According to ML-r2SCAN with HSE06 band edges, a vacancy on the Hf sublattice in PbHf₁₅O₃₂ (Im3̄m) (remark: further charges may be stable) has a transition level above valence band (+1/0) of 0.93 eV.
At the ML-DFT-HSE06 level, P substituting for S in arsenic trisulfide (As₂S₃) (P2₁/c) (remark: further charges may be stable) shows a transition level above valence band (+1/0) of 0.74 eV.
According to ML-r2SCAN+rVV10 with HSE06 band edges, interstitial H in AuAlS2 (Ibam) (remark: further charges may be stable) has a transition level above valence band (+1/0) of 1.16 eV.
According to ML-DFT-HSE06, a Mg-on-Cu antisite in Cu₂MgGeSe₄ (I4̄) (remark: further charges may be stable) has a transition level above valence band (+1/0) of 1.23 eV.
According to ML-DD-RSH-CAM, Si substituting for Ga in Sr₃Ga₂P₄ (C2/c) (remark: further charges may be stable) has a transition level above valence band (+1/0) of 1.75 eV.
According to ML-DD-RSH-CAM, a vacancy on the O sublattice in Mg₄P₆N₁₂O (I4̄3m) (remark: further charges may be stable) has a transition level above valence band (+1/0) of 3.17 eV.
According to ML-DD-RSH-CAM, Nb on H's site in C6H7N2NaO6 (P-1) (remark: further charges may be stable) has a transition level above valence band (+1/0) of 3.86 eV.
At the ML-r2SCAN with HSE06 band edges level, Si substituting for B in indium borate (InBO₃) (R3̄c) (remark: further charges may be stable) shows a transition level above valence band (+1/0) of 4.42 eV.
At the ML-DFT-HSE06 level, Cr substituting for Ga in BaGaO(BO₃) (Pccn) (remark: further charges may be stable) shows a transition level above valence band (+1/0) of 3.05 eV.
According to ML-r2SCAN with HSE06 band edges, Br substituting for S in iridium(III) sulfide (Ir₂S₃) (Pbcn) (remark: further charges may be stable) has a transition level above valence band (+1/0) of 1.66 eV.
At the ML-r2SCAN with HSE06 band edges level, Fe substituting for Hf in Hf₃SnO₈ (P2) (remark: further charges may be stable) shows a transition level above valence band (+1/0) of 1.38 eV.
At the ML-r2SCAN with HSE06 band edges level, V on Sr's site in Sr4Sb2O9 (P63/m) (remark: further charges may be stable) shows a transition level above valence band (+1/0) of 3.37 eV.
At the ML-DFT-HSE06 level, P substituting for S in Dy₂OS₂ (P2₁/c) (remark: further charges may be stable; 4f levels left out) shows a transition level above valence band (+1/0) of 1.22 eV.
At the ML-r2SCAN with HSE06 band edges level, Sn substituting for In in copper indium oxide (CuInO₂) (R3̄m) (remark: further charges may be stable) shows a transition level above valence band (+1/0) of 1.60 eV.
According to ML-r2SCAN with HSE06 band edges, K substituting for Cs in Cs₂Na₄Be₂O₅ (P4₂/mnm) (remark: further charges may be stable) has a transition level above valence band (+1/0) of 0.61 eV.
At the ML-r2SCAN+rVV10 with HSE06 band edges level, S vacancy in K3SI (Pm-3m) (remark: further charges may be stable) shows a transition level above valence band (+1/0) of 2.38 eV.
At the ML-DD-RSH-CAM level, a Zr-on-Ge antisite in zirconium germanate (ZrGeO₄) (Cmmm) (remark: further charges may be stable) shows a transition level above valence band (+1/0) of 1.02 eV.
According to ML-DFT-HSE06, Re on Al's site in CaAlSiO4F (C2/c) (remark: further charges may be stable) has a transition level above valence band (+1/0) of 3.50 eV.
At the ML-r2SCAN with HSE06 band edges level, vanadium substituting for Hf in Sc₂HfO₅ (Cmc2₁) (remark: further charges may be stable) shows a transition level above valence band (+1/0) of 2.55 eV.
According to ML-DFT-HSE06, interstitial H in Ca2InAsN4 (Pmn21) (remark: further charges may be stable) has a transition level above valence band (+1/0) of 2.28 eV.
At the ML-r2SCAN+rVV10 with HSE06 band edges level, O vacancy in CsNaCa3CdO5 (I4/mmm) (remark: further charges may be stable) shows a transition level above valence band (+1/0) of 2.44 eV.
At the ML-DFT-HSE06 level, a Ta interstitial in tantalum pentoxide (Ta₂O₅) (Cmmm) (remark: further charges may be stable) shows a transition level above valence band (+1/0) of 3.75 eV.
At the ML-r2SCAN with HSE06 band edges level, Y substituting for Hg in Hg₂As₂O₇·2H₂O (P1̄) (remark: further charges may be stable) shows a transition level above valence band (+1/0) of 3.06 eV.
At the ML-DFT-HSE06 level, a Cr interstitial in Cs₃NdCr₃O₁₂ (C2/c) (remark: further charges may be stable; 4f levels left out) shows a transition level above valence band (+1/0) of 3.31 eV.
At the ML-DD-RSH-CAM level, a Lu-on-Mo antisite in La₃₅LuMo₆O₇₂ (P1) (remark: further charges may be stable) shows a transition level above valence band (+1/0) of 1.61 eV.
At the ML-DFT-HSE06 level, a vacancy on the C sublattice in Cd₂Sc₂(C₂O₅)(CO₃)₂ (C2/c) (remark: further charges may be stable) shows a transition level above valence band (+1/0) of 1.34 eV.
At the ML-DD-RSH-CAM level, Zr on Bi's site in NaInGa2Bi10S20 (Pnnm) (remark: further charges may be stable) shows a transition level above valence band (+1/0) of 1.89 eV.
At the ML-DD-RSH-CAM level, I substituting for O in monoclinic Ba₂BiSbO₆ (remark: further charges may be stable) shows a transition level above valence band (+1/0) of 3.11 eV.
According to ML-r2SCAN with HSE06 band edges, O substituting for Mg in MgB₂C₂ (Cmce) (remark: further charges may be stable) has a transition level above valence band (+1/0) of 0.14 eV.
According to ML-r2SCAN with HSE06 band edges, N substituting for O in RaMgO₂ (P1) (remark: further charges may be stable) has a transition level above valence band (+1/0) of 1.22 eV.
According to ML-r2SCAN+rVV10 with HSE06 band edges, a vacancy on the Te sublattice in calcium telluride (CaTe) (Fm3̄m) (remark: further charges may be stable) has a transition level above valence band (+1/0) of 1.85 eV.
According to ML-DFT-HSE06, Bi on Pb's site in PbZnSe2 (P-4m2) (remark: further charges may be stable) has a transition level above valence band (+1/0) of 1.08 eV.